In place of calculations or measurements, all entries below give a machine-learned model's estimate of what the named method would yield. Some random noise has been added.

Question: For the complex formed when an interstitial fluorine atom joins a vacancy decorated with one C on adjacent substitutional sites in diamond-cubic Ge (Fd-3m), what is the interstitial trapping energy (energy before capture minus energy after, neutral charge states throughout) in ML-DFT-HSE06? Answer: about 2.35 eV.
Within the ML-r²SCAN+rVV10 approximation, the work of separation (relaxed separated slabs minus the joined interface, per unit area, with the impurity on its preferred side) for the K(110)/tungsten carbide-type MoC(10-11) interface with sulfur at a dose of 8.3e14 cm^-2 (remark: this method has passed no lab check, and failed one on pairs that react) takes the value 1.97 J m-2.
According to ML-DFT-r2SCAN, the segregation energy per atom (most stable interface position minus a position inside the semiconductor) for tin on the Si sublattice placed at the K-on-SiGe(110) interface (remark: an idealized interface) equals -0.6 eV.
At the ML-DFT-HSE06 level, the binding energy for neutral defects (positive = bound) for substitutional C on the Zn site paired with substitutional O on the Se site in cubic SeZn is 1.0 eV.
For interstitial molybdenum at the interface that Si(111) forms with Zr₂Si (relaxed from COD 2310931) (remark: an idealized interface), we find the ML-DFT-r2SCAN interfacial segregation energy (energy at the preferred interface site, taking the semiconductor interior as zero) to be -2.5 eV.
In the case of interstitial H next to interstitial Mo in diamond-cubic Ge (Fd-3m), the association energy (neutral defects, energy cost of separating the pair) from ML-DFT-HSE06 is 1.59 eV.
For the Ag_i defect where Zr meets Si(111) (remark: an idealized interface), we find the ML-DFT-r2SCAN interfacial segregation energy to be -1.9 eV.
For reference, the ML-DFT-HSE06 binding energy of the complex for neutral defects (isolated defects minus complex) for the complex formed by C incorporated on the Al sublattice and Mn in an interstitial position in alpha-Al2O3 is 3.6 eV.
For interstitial F next to interstitial Zn in ZnTe (F-43m), the binding energy for neutral pair from neutral constituents (positive = bound) at the ML-DFT-HSE06 level of theory is 2.2 eV.
The ML-DFT-HSE06 data give the complex binding energy for neutral pair from neutral constituents (energy cost of separating the pair) for a hafnium–chromium defect pair (Hf(Si)–Cr(i)) in zinc-blende SiGe (F-43m, ordered alloy) as 0.99 eV.
We report the ML-DFT-HSE06 binding energy (positive if they attract) (between neutral defects) for the H$_\text{i}$-In$_\text{Ge}$ associate in germanium as about 1.01 eV.
The ML-DFT-r2SCAN prediction for the relaxed separation energy per unit area of a film of Ca(111) on bixbyite-type Sc₂O₃(110) with 1.64 ML of silicon at the interface (remark: not checked against measurements) is 0.9 J m-2.
For a layer of W(110) on a substrate of rock salt-type TiN(110) with boron impurities at 7.9e14 cm⁻² sandwiched between them (remark: this method has passed no lab check, and failed one on pairs that react), we find the ML-r²SCAN+rVV10 work of separation (relaxed, with the impurity staying on whichever surface gives the lower energy) to be 4.0 J m-2.
We consider Fe on In's site next to Ta on In's site in CuAu-I ordered InGaAs2 (P-4m2, an ordered alloy), for which the ML-DFT-HSE06 pairing energy for neutral defects (positive means attraction) is 0.15 eV.
